Surrogate-model predictions

VRh3(110) [Pm-3m]/NaMgF3(001) [Pnma] interface | surrogate r2SCAN+rVV10 (remark: this method failed a lab check: work of separation) | work of separation: 1.29 J/m²
LaCd(110) [Pm-3m]/SrHg(100) [Pm-3m] interface | surrogate r2SCAN+rVV10 | work of separation: 1.53 J/m²
P63/mmc Tl(0001) on I-42d SiO2(001) | surrogate r2SCAN+rVV10 (remark: this method failed a lab check: work of separation) | work of separation: 0.72 J/m²
RbErS2(10-11) [R-3m]/YPtSb(110) [F-43m] interface | surrogate r2SCAN+rVV10 | work of separation: 1.02 J/m²